Surrogate-model predictions for possibly hypothetical materials (not first-principles results).

Calculations on Ba2Hf2O7 [Imma] with ML-r2SCAN (remark: without LO-TO splitting) yield a highest optical phonon frequency at Γ of 846 cm-1.
With ML-r2SCAN+U, we obtain for VSr2BaF8 [P-3] (remark: without LO-TO splitting) a highest optical phonon frequency at Γ of 441 cm-1.
With ML-r2SCAN, we obtain for boron oxide (B2O3) [Pnnm] (remark: without LO-TO splitting) a highest optical phonon frequency at Γ of 1341 cm-1.
With ML-r2SCAN, we obtain for Sr9Co4Pt8 [R3m] (remark: without LO-TO splitting) a highest optical phonon frequency at Γ of 233 cm-1.
Calculations on Ca2ZrHfO6 [P21/c] with ML-r2SCAN (remark: without LO-TO splitting) yield a highest optical phonon frequency at Γ of 786 cm-1.
With ML-r2SCAN, we obtain for ZnLi2Ge [F-43m] (remark: without LO-TO splitting) a highest optical phonon frequency at Γ of 376 cm-1.
With ML-HSE06, we obtain for LuAlS3 [P63/mmc] (remark: without LO-TO splitting) a highest optical phonon frequency at Γ of 482 cm-1.
Calculations on CaSc2O4 [Pmmn] with ML-r2SCAN (remark: without LO-TO splitting) yield a highest optical phonon frequency at Γ of 662 cm-1.
With ML-r2SCAN, we obtain for Ca4Li10O9 [P4_2/nmc] (remark: without LO-TO splitting) a highest optical phonon frequency at Γ of 700 cm-1.
With ML-r2SCAN, we obtain for lithium antimonide (Li3Sb) [P6_3/mmc] (remark: without LO-TO splitting) a highest optical phonon frequency at Γ of 413 cm-1.
With ML-r2SCAN, we obtain for Lu2BaO4 [Cmcm] (remark: without LO-TO splitting) a highest optical phonon frequency at Γ of 595 cm-1.
With ML-r2SCAN, we obtain for Mn2TiZrSe6 [P2_1/c] (remark: without LO-TO splitting) a highest optical phonon frequency at Γ of 268 cm-1.
Calculations on AlNaGeO4 [P6_3] with ML-r2SCAN (remark: without LO-TO splitting) yield a highest optical phonon frequency at Γ of 965 cm-1.
Calculations on KNi2CoO6 [C2/m] with ML-r2SCAN+U (remark: without LO-TO splitting) yield a highest optical phonon frequency at Γ of 646 cm-1.
Calculations on CoCu2HgSe4 [Ama2] with ML-r2SCAN (remark: without LO-TO splitting) yield a highest optical phonon frequency at Γ of 245 cm-1.
Calculations on K3LuV2O8 [P21/m] with ML-r2SCAN (remark: without LO-TO splitting) yield a highest optical phonon frequency at Γ of 944 cm-1.